Estimates from a network trained on simulations for real and hypothetical materials (not simulated directly).

TiZr (10-14) surface (#166)
functional: ML-r²SCAN+D4
work function: 3.57 eV